Rough figures, taken from calculations and perturbed at random.

For the hafnium–vacancy pair moving on the gallium sublattice in β-gallium oxide (q = -2) (remark: r2SCAN's barrier changed by -0.35 eV from the smaller supercell to the larger, so it may not be converged in the cell's size), we find the approximate HSE06 top of the highest hop in which the guest moves to be 2.80 eV.
With the approximate r2SCAN functional, the free energy of segregation to grain boundaries for Pd with O in solid solution (750 K) works out to -0.64 eV.
For the tantalum-vacancy pair (TaZr–VO) in monoclinic zirconia, approximate r2SCAN gives the lowest energy found relative to the nearest pair (charge +3, 3.75 Å apart) as about 0.14 eV.
According to approximate r²SCAN+rVV10 with HSE06 band edges, the valence offset (film less substrate) for a Ba₃V₂O₈(0001) [R3̄m]/Al₅C₃N(0001) [P6₃/mmc] stack equals -3.0 eV.
The electron barrier obtained with approximate r²SCAN with HSE06 band edges for HfPt₃ on GaAs(110) (remark: this method failed its lab check) is about 0.8 eV.
In this work, the valence offset (film less substrate) for a La₂O₂Te(101) [I4/mmm]/Pb₃O₄(110) [Pbam] stack at the approximate r²SCAN+rVV10 with HSE06 band edges level is about 1.43 eV.
Entry for S substituting for Ge in the amorphous layer at the Ti₀.₅₀(Si,Ge)0.50/Si₀.₅Ge₀.₅ interface (site 3, coordinated by 4 Ti and 3 Si, wide sample 3): approximate HSE06 (VASP, unrelaxed) segregation energy from the bulk = about -1.39 eV.
Q: What is the approximate r²SCAN+rVV10 unrelaxed work of separation for a Pt(111) contact to single-layer MoS₂? A: 0.93 J/m².
We consider monolayer ZrSe2 on Ti(10-11) (remark: the sheet didn't stay whole), for which the approximate r²SCAN+rVV10 unrelaxed work of separation is about 3.1 J/m².
The approximate HSE06 + spin-orbit coupling result for the electron barrier from the first layer into the second of the Ga₀.₅₆₂₅In₀.₄₃₇₅Sb/InAs interface, coherently strained to (110)-oriented InAs is about -0.7 eV.
Result for the gallium-tungsten pair (GaHf–WHf) in ordered Hf₀.₅Zr₀.₅O₂ (Pc, #7, ordered alloy structure) (remark: a level of Ga_Hf–W_Hf may be missing), approximate HSE06 level, binding energy (positive if they attract) (between neutral defects): about 3.0 eV.
In the approximate r2SCAN description of the zirconium–vacancy pair moving on the hafnium sublattice in monoclinic hafnium oxide (q = -4), the upper bound on the migration barrier (in all three dimensions) is about 4.05 eV.
If approximate r2SCAN is used for substitutional Cd on the Ga or In site at the In₀.₅Ga₀.₅As/InP(001) heterointerface (1.43×10¹⁴ cm⁻²), the resulting segregation energy (from the interior of InP) is -0.20 eV.
The approximate HSE06 data give the binding energy (positive if they attract) (v_Cu(-1) + v_Cu(-1) → v_Cu–v_Cu(-2)) for the vacancy-vacancy pair (VCu–VCu) in Cu₂O (cuprous oxide) (Pn3̄m, #224) as -0.60 eV.
